ML estimates (not first-principles results).

ML-r²SCAN predicts that K₄RbReO₆ (C2/m, No. 12) has an E_form of -1.84 eV per atom.
ML-r²SCAN predicts that a dilute Mg solute in Al (P63/mmc) has an impurity solution energy relative to its pure element of 0.32 eV.
ML-r²SCAN predicts that a neutral copper vacancy in SrYCu₂O₂Te₂ (P4mm, No. 99) (copper-rich environment) has a ΔEf of 0.02 eV.
ML-r²SCAN predicts that BaPd₂Sn₅ (Immm, No. 71) has an E_form of -0.48 eV per atom.
ML-HSE06 with spin–orbit coupling gives In0.5Ga0.5As0.75P0.25/InAs0.875P0.125 on GaSb(001) (remark: this method failed a lab check) a conduction-band edge of the second layer above that of the first layer of -0.14 eV.
ML-r²SCAN gives Mg₂NiRh₂PdZn₂ (P-4m2, No. 115) an E_form of -0.48 eV per atom.
ML-r²SCAN gives CaAg2Al2 (P4/nmm) (remark: without LO-TO splitting) a top zone-centre optical mode of 298 cm^-1.
ML-r²SCAN gives Ba2SbZn5 (P1) a Drude plasma frequency of 2.49 eV.
ML-r²SCAN gives Ti₆NbIn₃ (P2₁/m, No. 11) an E_form of -0.18 eV per atom.
ML-r2SCAN+rVV10 with HSE06 band edges gives Pd(111) on MoO3(100) (molybdite structure) an n-type Schottky barrier height of 0.40 eV.
ML-HSE06 gives SrScAlO₄ (P2₁, No. 4) a static dielectric constant ε0 of 12.4.
ML-r2SCAN+rVV10 predicts that amorphous Si96Al4 oxynitride with 83% N (remark: a learned potential made the glass) has a mass density of 2.97 g/cm^3.